compound; symmetry; system; theory; remark; result
a-Si0.54Al0.38Ta0.08O1.85; -; -; ML-DFT-r2SCAN; a learned potential made the glass; predicted electronic band gap taking tail states into account 4.15 eV
Co2AuTa4Se12; C2/m; -; ML-r2SCAN+rVV10; -; predicted VBM–CBM gap 0.00 eV
PdTe2/1L-MoSSe (Se side down) contact; -; -; ML-r2SCAN+rVV10 with HSE06 band edges; this method failed a lab check; electron Schottky barrier 1.09 eV
low-BaSi2O5(100)/rhombohedral In6WO12(11-20) stack; -; -; ML-r2SCAN+rVV10; this method failed a lab check; work of interfacial separation 1.23 J/m^2
Cmce LaOS(201) on P21/m MoTe2(001); -; -; ML-r2SCAN+rVV10; this method failed a lab check; work of interfacial separation 0.41 J/m^2
ZnBeTe2(100) surface; P1; -; an ML model of the study of adsorption in HSE06 (starting from r2SCAN's structures); -; energy of adsorption of CO from the Heyd–Scuseria–Ernzerhof (HSE06) functional -0.58 eV
Ni(001) on top of BaO(110) (rock salt structure); -; -; ML-r2SCAN+rVV10 with HSE06 band edges; -; electron Schottky barrier 0.67 eV
Zr3GaB; Pm-3m; -; ML-DFT-r2SCAN; -; ħω_p (r²SCAN) 3.13 eV
a-Ge32Sb15Se44Te9; -; -; ML-DFT-HSE06; a learned potential made the glass; predicted energy gap excluding band tails 1.68 eV
hexagonal Tm(0001) contact to cubic Li3As(110), coincidence cell 2; -; -; ML-r2SCAN+rVV10 with HSE06 band edges; "this method failed a lab check; 4f levels left out"; electron Schottky barrier 0.16 eV
a-Si0.78Y0.22OxNy (N/(N+O) = 0.26); -; -; ML-DFT-HSE06; a learned potential made the glass; predicted electronic band gap taking tail states into account 4.68 eV
FeInCrF6(111) surface; C2; from the bulk band edges; ML-r2SCAN+rVV10; -; ionisation energy 5.14 eV
orthorhombic CaAg(010) contact to cubic LiBr(100); -; -; ML-r2SCAN+rVV10 with HSE06 band edges; this method failed a lab check; electron Schottky barrier 1.46 eV
TcOBr2; Immm; -; ML-r2SCAN+rVV10; -; plasma frequency 3.71 eV
a-Si0.82Hf0.13Zr0.05O2; -; -; ML-DFT-r2SCAN; a learned potential made the glass; ε(0) 5.14
Sc5Ti5Bi3Sb3P2; P4/mmm; -; ML-DFT-r2SCAN; -; E_f -0.91 eV per atom
Mg4GaGe3; Pmm2; -; ML-DFT-r2SCAN; -; E_f -0.13 eV per atom
La2IrS6; P212121; (001) surface; ML-DFT-r2SCAN; -; E_surf 0.54 J/m^2
amorphous Al2O3 with a crystalline Mo3YN4 metal gate; -; -; ML-DFT-r2SCAN; "a learned potential made the glass; this method failed a lab check"; effective workfunction Φ_eff 3.46 eV
amorphous Al56Si30Mg12Ti2 oxide; -; -; ML-DFT-r2SCAN; a learned potential made the glass; formation energy -3.04 eV per atom
V3P(211) surface; Pm-3n; -; ML-DFT-r2SCAN; -; WF 3.93 eV
LaIn3O6; P21/c; -; ML-DFT-r2SCAN; -; modulus of rigidity (G) 56 GPa
Sr2Zr2Ta3FeB3; P1; -; ML-DFT-r2SCAN; -; predicted VBM–CBM gap 0.00 eV
ordered BeTe0.5S0.5; Cm; substitutional Br impurity at the S site (Br_{S}); ML-r2SCAN with HSE06 band edges; further charges may be stable; acceptor level (0/-1) above Ev 2.83 eV